Estimates from a network trained on simulations for materials that may not exist.

Within ML-r2SCAN, tetragonal La5Zn2Sn [#140] is found to have an imaginary part of the interband dielectric function at 1 eV of 42. Within ML-r2SCAN, BaIn12Bi3 [P4/mmm] is found to have an imaginary part of the interband dielectric function at 1 eV of 70. Within ML-r2SCAN, hexagonal TmYPt [#189] is found to have an imaginary part of the interband dielectric function at 1 eV of 24. monoclinic Au5Si [#8] was studied in ML-r2SCAN, where its imaginary part of the interband dielectric function at 1 eV equals 54. Within ML-r2SCAN, orthorhombic CNbAu2 [#51] is found to have an imaginary part of the interband dielectric function at 1 eV of 34. Within ML-r2SCAN, tetragonal V2GaSi3 [#99] is found to have an imaginary part of the interband dielectric function at 1 eV of 19. Within ML-r2SCAN, orthorhombic Ba4Sc3Zn3Ga3Pt2 [#38] is found to have an imaginary part of the interband dielectric function at 1 eV of 31. tetragonal OsCo2Zn [#123] was studied in ML-r2SCAN, where its imaginary part of the interband dielectric function at 1 eV equals 49. Within ML-r2SCAN, tetragonal Y3Al4Zn2Ge3 [#141] is found to have an imaginary part of the interband dielectric function at 1 eV of 41. tetragonal Ag2Ca2Ta3O10 [#139] was studied in ML-r2SCAN, where its imaginary part of the interband dielectric function at 1 eV equals 0.54. Within ML-r2SCAN, Sr3Zn4Si4 [Immm] is found to have an imaginary part of the interband dielectric function at 1 eV of 12. Rh4PtCu2Sn [P4/mmm] was studied in ML-r2SCAN, where its imaginary part of the interband dielectric function at 1 eV equals 53.